According to ML-r2SCAN+rVV10 with HSE06 band edges, the TaN(10-10) (P-62m)/Sr3SiO(100) contact (remark: this method failed a lab check) has an electron barrier of 0.55 eV.
According to ML-r2SCAN+rVV10 with HSE06 band edges, the RuO2(100)/Ag2SO4(001) contact (remark: this method failed a lab check) has an electron barrier of 1.65 eV.
At the ML-r2SCAN+rVV10 with HSE06 band edges level, the Ti3Al(0001)/GaPO4(10-12) contact, lattice match 2 (remark: this method failed a lab check) shows an electron barrier of 1.48 eV.
According to ML-r2SCAN+rVV10 with HSE06 band edges, the Cu(100)/SrTe(100) contact (remark: this method failed a lab check) has an electron barrier of 0.51 eV.
According to ML-r2SCAN+rVV10 with HSE06 band edges, P63/mmc NbSe2(0001) on Fm-3m PbS(111) (remark: this method failed a lab check) has an electron barrier of 0.69 eV.
At the ML-r2SCAN+rVV10 with HSE06 band edges level, Pbcn Mo2C(010) on P-3m1 SrZn2P2(0001) (remark: this method failed a lab check) shows an electron barrier of 0.53 eV.
At the ML-r2SCAN+rVV10 with HSE06 band edges level, the Ti2GaN(10-10)/SiO2(110) (I-42d) contact (remark: this method failed a lab check) shows an electron barrier of 2.70 eV.
According to ML-r2SCAN+rVV10 with HSE06 band edges, the Zn(0001)/Ga3PO7(11-20) contact (remark: this method failed a lab check) has an electron barrier of 1.79 eV.
At the ML-r2SCAN+rVV10 with HSE06 band edges level, I41md NbAs(001) on R-3 TiNb3O6(10-11) (remark: this method failed a lab check) shows an electron barrier of 0.50 eV.
According to ML-r2SCAN+rVV10 with HSE06 band edges, the VIr3(100)/Rb3AuO(110) contact (remark: this method failed a lab check) has an electron barrier of 0.51 eV.
According to ML-r2SCAN+rVV10 with HSE06 band edges, the In(101)/SnTe(100) contact (remark: this method failed a lab check) has an electron barrier of 0.23 eV.
According to ML-r2SCAN+rVV10 with HSE06 band edges, the LaMg(100)/CaZrO3(100) contact (remark: this method failed a lab check) has an electron barrier of 0.67 eV.